Estimates for ideal, clean interfaces

crystal; method; work of separation [J/m²]
cubic Fe (100) grown on tetragonal Mn2Au (110); surrogate r2SCAN+rVV10; 3.22